At the ML-r2SCAN with hybrid band edges level, a-Nd0.6Si0.4O1.7 deposited on InGaP2 (remark: a learned potential made the glass; this method failed a lab check; 4f levels left out) shows an electron injection barrier of 2.42 eV.

According to ML-r2SCAN with hybrid band edges, a-Ca0.7Ho0.3O1.15 deposited on 4H-SiC (remark: a learned potential made the glass; this method failed a lab check; 4f levels left out) has an electron injection barrier of -0.57 eV.

At the ML-r2SCAN with hybrid band edges level, a-Dy0.7Si0.3O1.41N0.16 deposited on Ge (remark: a learned potential made the glass; this method failed a lab check; 4f levels left out) shows an electron injection barrier of 2.82 eV.

According to ML-r2SCAN with hybrid band edges, a-Sc0.9Ca0.1O1.45 deposited on InP (remark: a learned potential made the glass; this method failed a lab check) has an electron injection barrier of 2.60 eV.

According to ML-r2SCAN with hybrid band edges, a-Sc0.6Al0.4O1.5 deposited on 1L WSe2 (remark: a learned potential made the glass; this method failed a lab check) has an electron injection barrier of 1.91 eV.

At the ML-r2SCAN with hybrid band edges level, a-Nb2O5 deposited on Ga2AsP (remark: a learned potential made the glass; this method failed a lab check) shows an electron injection barrier of 0.10 eV.

According to ML-r2SCAN with hybrid band edges, a-Si0.6Al0.4O1.8 deposited on SiGe3 (remark: a learned potential made the glass; this method failed a lab check) has an electron injection barrier of 3.59 eV.

At the ML-r2SCAN with hybrid band edges level, amorphous Mg0.6La0.4O1.2 on Si (remark: a learned potential made the glass; this method failed a lab check) shows an electron injection barrier of 1.75 eV.

At the ML-r2SCAN with hybrid band edges level, amorphous Si0.8Zn0.2O1.8 on monolayer MoS2 (remark: a learned potential made the glass; this method failed a lab check) shows an electron injection barrier of 2.32 eV.

According to ML-r2SCAN with hybrid band edges, amorphous Y0.8Ba0.2O1.4 on GaN (remark: a learned potential made the glass; this method failed a lab check) has an electron injection barrier of 1.42 eV.

At the ML-r2SCAN with hybrid band edges level, a-La0.7Ge0.3O1.2N0.3 deposited on GaN (remark: a learned potential made the glass; this method failed a lab check) shows an electron injection barrier of 1.38 eV.

At the ML-r2SCAN with hybrid band edges level, a-InScO3 deposited on 1L MoS2 (remark: a learned potential made the glass; this method failed a lab check) shows an electron injection barrier of 0.85 eV.

According to ML-r2SCAN with hybrid band edges, a-Er0.7Hf0.3O1.65 deposited on 4H-SiC (remark: a learned potential made the glass; this method failed a lab check; 4f levels left out) has an electron injection barrier of 0.25 eV.

According to ML-r2SCAN with hybrid band edges, amorphous Zr0.7Er0.3O1.85 on GaN (remark: a learned potential made the glass; this method failed a lab check; 4f levels left out) has an electron injection barrier of 1.41 eV.

At the ML-r2SCAN with hybrid band edges level, a-Zr0.9La0.1O1.42N0.35 deposited on GaN (remark: a learned potential made the glass; this method failed a lab check) shows an electron injection barrier of 0.95 eV.

At the ML-r2SCAN with hybrid band edges level, a-Al0.6B0.4O1.5 deposited on SiGe (remark: a learned potential made the glass; this method failed a lab check) shows an electron injection barrier of 2.79 eV.

At the ML-r2SCAN with hybrid band edges level, a-Hf0.7Er0.3O1.85 deposited on 1L MoS2 (remark: a learned potential made the glass; this method failed a lab check; 4f levels left out) shows an electron injection barrier of 2.78 eV.

According to ML-r2SCAN with hybrid band edges, a-Hf0.9Y0.1O1.95 deposited on 4H-SiC (remark: a learned potential made the glass; this method failed a lab check) has an electron injection barrier of 0.82 eV.

At the ML-r2SCAN with hybrid band edges level, amorphous Mg0.6Hf0.4O1.4 on GaN (remark: a learned potential made the glass; this method failed a lab check) shows an electron injection barrier of 1.58 eV.

At the ML-r2SCAN with hybrid band edges level, a-Si0.7Fe0.3O1.59N0.18 deposited on GaN (remark: a learned potential made the glass; this method failed a lab check) shows an electron injection barrier of 2.73 eV.

At the ML-r2SCAN with hybrid band edges level, a-Zr0.9Ti0.1O1.22N0.52 deposited on 4H-SiC (remark: a learned potential made the glass; this method failed a lab check) shows an electron injection barrier of -0.47 eV.

At the ML-r2SCAN with hybrid band edges level, amorphous Al0.8B0.2O1.5 on InP (remark: a learned potential made the glass; this method failed a lab check) shows an electron injection barrier of 3.30 eV.

At the ML-r2SCAN with hybrid band edges level, amorphous Ti0.9Dy0.1O1.95 on Ge7Sn (remark: a learned potential made the glass; this method failed a lab check; 4f levels left out) shows an electron injection barrier of 1.55 eV.

According to ML-r2SCAN with hybrid band edges, a-La0.8N0.2O1.7 deposited on GaN (remark: a learned potential made the glass; this method failed a lab check) has an electron injection barrier of 1.57 eV.